| Crystal | Space group | Method | Remark | Predicted energy band gap [eV] |
|---|---|---|---|---|
| potassium tantalum niobium oxide (K₂TaNbO₄) | Pmma | ML-HSE | - | 2.0 |
| C₁₀H₁₂O₄N₂ | P2 | ML-DD-r2SCANH with spin-orbit coupling | - | 6.3 |
| GeSbSe₂I | P2₁/m | ML-HSE06+D3 | - | 1.1 |
| CaZnOSe | Pca2₁ | ML-HSE06 with spin-orbit coupling | - | 3.0 |
| Co₂Sb₃Cu | Pm | ML-HSE | - | 0.0 |
| KRbNpUO₇ | R-3m | ML-HSE | - | 3.0 |
| Cl₂H₄·H₂O | P3₁21 | ML-HSE | - | 7.0 |
| SrMg₂Al₂V₆Ge₄ | P4mm | ML-HSE | - | 0.0 |
| Ga2SeS2 | P61 | ML-HSE | - | 2.9 |
| samarium molybdenum tungsten sulfide (SmMo₂WS₆) | P-6 | ML-HSE | 4f levels left out | 1.5 |
| NaBaYBr6 | P-31c | ML-HSE | - | 5.7 |
| Ba₂Lu₂RhW₂O₁₄ | P2₁ | ML-HSE | - | 1.7 |
| silver vanadium oxide (Ag₇VO₆) | P4₂/nnm | ML-HSE | - | 1.6 |
| ZnInSiAs3 | I-42d | ML-HSE | - | 1.4 |
| OsInGa2 | P42nm | ML-GW (G₀W₀@HSE06) | - | 0.9 |
| Sr5TaSbN4 | P4/nmm | ML-HSE | - | 1.3 |
| Ba₁₆W₁₅Nb₁₅NH | Amm2 | ML-HSEsol | - | 0.0 |
| hafnium selenide (Hf₂Se₃) | Cc | ML-HSE | - | 0.0 |
| O₁₄H₁₀Ag₂CuN₆ | P2₁/c | ML-HSE | - | 3.2 |
| K₃AsO₄ | P-1 | ML-HSE | - | 5.3 |
| magnesium iron oxide (MgFe₄O₅) | P2₁/c | ML-HSE | - | 2.3 |
| KCu₂PSe₄ | P2₁3 | ML-HSE | - | 2.3 |
| barium calcium bismuth oxide (BaCa₂Bi₂O₇) | I4/mmm | ML-HSE | - | 0.0 |
| SrLaHfTaO7 | Imma | ML-HSE | - | 5.0 |
| Sc6SiTe5 | C2/m | ML-HSE | - | 0.0 |
| Cs2PtAs2S6 | C2/m | ML-HSE | - | 1.8 |
| magnesium protactinium nitride (Mg₅PaN₅) | C2/m | ML-HSE | - | 1.8 |
| C₁₆H₁₀O₁₀V₂ | P-1 | ML-HSE | - | 3.1 |
| K₂BaP₂O₇ | P2₁/c | ML-HSE | - | 6.8 |
| Hf4AuBi | Pmc21 | ML-HSE | - | 0.0 |
| Hf15WO32 | P1 | ML-HSE | - | 2.7 |
| lithium rhodium titanium oxide (LiRhTiO₄) | Imma | ML-HSE | - | 2.7 |